Task: estimate the ML-r²SCAN+rVV10 result for amorphous Al39B29Si20La12 oxynitride with 74% N (remark: a learned potential made the glass).
Answer: density 3.49 g/cc

Task: estimate the ML-r²SCAN+rVV10 result for glassy Ta65As17P13Se5 (at.%) (remark: a learned potential made the glass).
Answer: density 13.16 g/cc

Task: estimate the ML-r²SCAN+rVV10 result for amorphous Zr87La7Ge6 oxide (remark: a learned potential made the glass).
Answer: density 5.52 g/cc

Task: estimate the ML-r2SCAN result for melt-quenched amorphous Ca61W39 (at.%) (remark: a learned potential made the glass).
Answer: density 4.89 g/cc

Q: What does ML-r²SCAN+rVV10 give for glassy (ZrO2)0.649(Al2O3)0.291(La2O3)0.061 (remark: a learned potential made the glass)?
A: The density is 4.75 g/cc.

Task: estimate the ML-r²SCAN+rVV10 result for glassy (ZnO)0.431(Ga2O3)0.198(SnO2)0.371 (remark: a learned potential made the glass).
Answer: density 5.90 g/cc

Q: What does ML-r2SCAN give for amorphous Ni41P20Fe31Ta8 (remark: a learned potential made the glass)?
A: The density is 8.76 g/cc.

Task: estimate the ML-r²SCAN+rVV10 result for glassy Ge58Si12Te30 (at.%) (remark: a learned potential made the glass).
Answer: density 5.09 g/cc